These calculated values have been blurred a little, so none is exact.

Applied to a Pt/AlGaN2(0001) stack (remark: this method failed its lab check), approximate r2SCAN with HSE06 band edges gives the n-type barrier height as 2.42 eV.
For a substitutional Tl impurity (Ge or Si site) at the Ge-on-Si(111) interface (1.95×10¹⁴ per cm²), the approximate HSE06 interface segregation energy E_seg with respect to bulk Si is about -0.33 eV.
In the case of Pm-3n Nb3Au(100) on Pm-3m FeNi3(100), the work of separation W_sep from approximate r2SCAN+rVV10 is 4.73 J/m^2.
When diffusion of interstitial Cu in MoS2 (molybdenum sulfide) (P63/mmc, no. 194, bulk 2H, 1+ charge state) is treated with approximate HSE06, the energy barrier for migration within the (0 0 1) plane is 0.3 eV.
According to approximate r2SCAN+rVV10 with HSE06 band edges, the barrier height for electrons going from Y2SiO5 to MoSe2 for hexagonal MoSe2(0001) deposited on monoclinic Y2SiO5(20-1) equals -3.43 eV.
Q: What is the approximate HSE06+SOC barrier height for electrons going from Cd0.0625Mg0.9375S to Al0.1875Ga0.8125P0.5Sb0.5 for a Cd0.0625Mg0.9375S/Al0.1875Ga0.8125P0.5Sb0.5 heterostructure, coherently strained to (110)-oriented Ge (remark: this method failed a lab check: barrier for electrons)? A: about -0.5 eV.
For the free energy of solute segregation to grain boundaries for the Si impurity in Pt at T = 450 K, the approximate r²SCAN value is about -0.95 eV.
